A fitted model's guesses for materials that may not exist (not first-principles results).

V2In3Si [Fd-3m], In and Si on each other's sites, charge: 0
functional: ML-r²SCAN
antisite pair formation energy (nearby sites): 1.10 eV

PuSe3 [Cmcm], (110) slab
functional: ML-r²SCAN+rVV10
vacuum work function: 5.38 eV

RhSbAs [P21/c], Sn replacing As (Sn_As), in the growth that favours it most
functional: ML-r²SCAN with HSE06 band edges
remark: further charges may be stable
defect formation energy at mid-gap: 0.53 eV

BaCaSn3 [P42/mmc]
functional: ML-r²SCAN
remark: without LO-TO splitting
top zone-centre optical mode: 197 cm⁻¹

In3Ga3Ni18W4 [Fmm2], (001) surface
functional: ML-PBEsol
surface energy σ: 0.97 J/m2

CsYSiS4 [P21]
functional: ML-r²SCAN
remark: without LO-TO splitting
top zone-centre optical mode: 566 cm⁻¹

FeGeO3 (iron metagermanate) [R-3], (0001) slab
functional: ML-r²SCAN
IP: 3.72 eV

amorphous boron aluminum silicon oxide (B0.47Al0.27Si0.26O1.63)
functional: ML-r²SCAN+rVV10
remark: a learned potential made the glass
Young modulus: 52.4 GPa

β-Al0.5In0.25Ga1.25O3/β-Al1.25In0.5Ga0.25O3 heterojunction, pseudomorphic on β-Ga2O3(001)
functional: an ML model of a dielectric-dependent hybrid+SOC
remark: this method failed a lab check
conduction band offset ΔEc (positive if lower in β-Al0.5In0.25Ga1.25O3): 0.24 eV

La3AgSb2Te2 [I212121], neutral Te monovacancy (V_Te), Te-rich
functional: ML-r²SCAN
formation energy E_f: 3.81 eV

amorphous tungsten zinc sodium oxide (W0.53Zn0.3Na0.17O1.975)
functional: ML-r²SCAN with HSE06's shift
remark: a learned potential made the glass; this method failed a lab check
estimated Tauc-plot optical bandgap: 4.25 eV

Ag2FeInSe4 [I-42m], at 300 K
functional: ML-r²SCAN
isotopically pure lattice thermal conductivity: 0.78 W/(m K)